Machine-learning estimates, not calculations

lanthanum ferrite (110)/magnesium fluoride (101) was studied in ML-estimated r2SCAN+rVV10, where its ideal work of separation equals 1.05 J/m^2.
barium tungstate (001)/tetragonal lead titanate (100) was studied in ML-estimated r2SCAN+rVV10, where its ideal work of separation equals 1.23 J/m^2.
Within ML-estimated r2SCAN+rVV10, Cmcm ZrSi2(001) on R-3m BaGeF6(01-12) (remark: this method failed a lab check: work of separation) is found to have an ideal work of separation of 0.82 J/m^2.
Within ML-estimated r2SCAN+rVV10, ruthenium(0001)/NaInSe2(11-20) (remark: this method failed a lab check: work of separation) is found to have an ideal work of separation of 2.09 J/m^2.
Hf3Ge(100)/hafnium(0001) was studied in ML-estimated r2SCAN+rVV10, where its ideal work of separation equals 3.64 J/m^2.
Within ML-estimated r2SCAN+rVV10, Pm-3m VTc(110) on Fm-3m Rh(100) is found to have an ideal work of separation of 5.69 J/m^2.
cubic strontium zirconate (110)/BaPdS2(110) was studied in ML-estimated r2SCAN+rVV10, where its ideal work of separation equals 0.81 J/m^2.
holmium nitride (100)/dicesium trisulfide (010) was studied in ML-estimated r2SCAN+rVV10, where its ideal work of separation equals 0.4 J/m^2.
vanadium diboride (10-12)/nickel(II) sulfide (11-20) was studied in ML-estimated r2SCAN+rVV10, where its ideal work of separation equals 3.28 J/m^2.
niobium arsenide (103)/argon(100) was studied in ML-estimated r2SCAN+rVV10 (remark: this method failed a lab check: work of separation), where its ideal work of separation equals 0.18 J/m^2.
P63/mmc BN(0001) on R-3 MgPSe3(0001) was studied in ML-estimated r2SCAN+rVV10, where its ideal work of separation equals 0.32 J/m^2.
Within ML-estimated r2SCAN+rVV10, Fm-3m NbN(100) on P63/mmc Ti3AlC2(0001) is found to have an ideal work of separation of 3.61 J/m^2.
Within ML-estimated r2SCAN+rVV10, Im-3m Fe(111) on P4/mmm K2PtCl4(001) (remark: this method failed a lab check: work of separation) is found to have an ideal work of separation of 0.82 J/m^2.
FeCo(110)/nickel ditelluride (0001) was studied in ML-estimated r2SCAN+rVV10, where its ideal work of separation equals 2.11 J/m^2.
protactinium(110)/RbO(011) was studied in ML-estimated r2SCAN+rVV10 (remark: this method failed a lab check: work of separation), where its ideal work of separation equals 1.22 J/m^2.
Pd(001) on LaAlO3(11−20) (rhombohedral perovskite structure) was studied in ML-estimated r2SCAN+rVV10 (remark: this method failed a lab check: a work of adhesion's change between two substrates), where its ideal work of separation equals 1.42 J/m^2.
cubic lanthanum(100)/Ca2PI(0001) was studied in ML-estimated r2SCAN+rVV10 (remark: this method failed a lab check: work of separation), where its ideal work of separation equals 0.57 J/m^2.
Within ML-estimated r2SCAN+rVV10, P6/mmm BaAg5(10-10) on I4/mmm K2UO4(001) (remark: this method failed a lab check: work of separation) is found to have an ideal work of separation of 0.51 J/m^2.
strontium selenide (100)/Zr3GeO8(001) was studied in ML-estimated r2SCAN+rVV10, where its ideal work of separation equals 0.57 J/m^2.
Within ML-estimated r2SCAN+rVV10, TiO2-terminated cubic perovskite-type strontium titanate (001) with a titanium(0001) overlayer (remark: this method failed a lab check: a work of adhesion's change between two substrates) is found to have an ideal work of separation of 3.26 J/m^2.
Within ML-estimated r2SCAN+rVV10, Sr-terminated cubic perovskite-type SrVO3(001) with a beryllium(0001) overlayer (remark: this method has passed no lab check, and failed one on pairs that react) is found to have an ideal work of separation of 1.09 J/m^2.
lithium(110)/LaMg2(110) was studied in ML-estimated r2SCAN+rVV10, where its ideal work of separation equals 1.28 J/m^2.
rhodium(110)/sodium iodide (100) was studied in ML-estimated r2SCAN+rVV10 (remark: this method failed a lab check: work of separation), where its ideal work of separation equals 0.86 J/m^2.
Within ML-estimated r2SCAN+rVV10, molybdenum(111)/trinickel silicide (111) is found to have an ideal work of separation of 4.08 J/m^2.